Neural-network predictions for possibly hypothetical materials (not calculations).

ML-r2SCAN gives Rh2Pt8Zn (C2/m) a predicted bandgap energy of 0.00 eV.